{"formula": "RbAgAc₂F₈", "sg": "Fddd", "xc": "ML-r2SCAN", "conduction-band effective mass [m0]": 0.62}
{"formula": "Lu₂CoGa₃", "sg": "P6₃/mmc", "case": "(112̄0) surface plane", "xc": "ML-r2SCAN", "γ_surf [J/m^2]": 1.47}
{"formula": "LiMg₂AgAs₂", "sg": "I4̄2d", "xc": "ML-r2SCAN+rVV10", "B_0 [GPa]": 61}
{"formula": "ZrGe₁₂", "sg": "P6₃/m", "case": "(0001) surface plane", "xc": "ML-RPBE", "ΔE_N (RPBE) [eV]": 0.37}